Approximate values: calculated results with some random noise added.

At the approximate r²SCAN (VASP, unrelaxed) level, the shift of the electron barrier for B_Si at the a-Ti0.50Si0.50/Si contact (sample 15, plane 2, site 4, neighbours: 1 Ti, 4 Si) is about 0.1 eV.
For substitutional Al at the Ge site with 7 Ti and 2 Si neighbours (site 6) in the amorphous layer of the a-Ti0.62(Si,Ge)0.38/Si0.5Ge0.5 contact (sample 4), the approximate HSE06+SOC shift of the electron barrier is about -0.11 eV.
Turning to Sn_i in the a-Ti0.50Si0.50 layer of a contact to Si (site 2, coordination 3 Ti + 6 Si, sample 1), the approximate HSE06+SOC shift of the electron barrier amounts to about 0.0 eV.
For the shift of the electron barrier of Al for Si in plane 3 (site 1, with 4 Si as neighbours) at a contact of amorphous Ti0.50Si0.50 on Si, sample 11, approximate r²SCAN (Ansatz, unrelaxed) yields about 0.25 eV.
For substitutional Se on Ge site 7 (3 Ti, 1 Ge and 2 Si neighbors) in plane 1 of the amorphous Ti0.50(Si,Ge)0.50/Si0.5Ge0.5 contact (wide sample 2), approximate r²SCAN (VASP, relaxed) gives the shift of the electron barrier as -0.01 eV.
